Predictions of a model fitted to DFT for known or invented materials (not calculations):

Ti17Mn2CoCu6AsRh in F-43m, cubic by ML-r2SCAN => interband ε2 (1 eV) 39.9
Nb6GaBi in Amm2, orthorhombic by ML-r2SCAN => interband ε2 (1 eV) 48.4
Ta3Zn6H4W9C2 in Pm, monoclinic by ML-r2SCAN => interband ε2 (1 eV) 29.8
HfGe2Pd5C2 in I4/mmm by ML-r2SCAN => interband ε2 (1 eV) 29.5
Sc2Cu2Cr in P4/mbm by ML-r2SCAN => interband ε2 (1 eV) 34.5
Mg4Rh5Ir in Pmm2 by ML-r2SCAN => interband ε2 (1 eV) 39.9
Sc2Ni5GaSi2 in Cmmm by ML-r2SCAN => interband ε2 (1 eV) 28.2
Ba2Cu2Al in P4/mbm, tetragonal by ML-r2SCAN => interband ε2 (1 eV) 28.3